Estimates, from a fitted model

Columns: ML-estimated electrical resistivity [μΩ·cm]; ML-estimated volume per atom [Å³]; ML-estimated bulk modulus [GPa]
HoSiRh₃ | 62 15.5 178
Pd₂InEr₂ | 44 21 90
W₂N (I4₁/amd) | 47 11.9 378
Re₂Fe₄N | 140 11.4 274
Fe₃Er₂Ge₅ | 260 16.2 118
Ce3PdSi2 | 220 25 69
Ni₃Ge₂S₂ | 50 14.6 94
YbNi2Mg | 24 16.5 86
CeSi₂Fe₂ | 130 16.1 115
Na2MgPt | 16 22 36.2
InTi₄N₃ | 130 11.9 208
Ca3Lu4Ge4 | 100 24 66
VPdO₂ | 15 11.1 184
GeW (Pmma) | 90 15.2 223
Zr₃Sb₂ | 360 22 105
YB2Ni2Si | 47 12.1 170